Values estimated by a neural network for real and hypothetical materials (not simulated directly).

Calculations on RhYAu4Al2 (P-6m2) with ML-r2SCAN yield a reflectance (550 nm) of 52.5 %.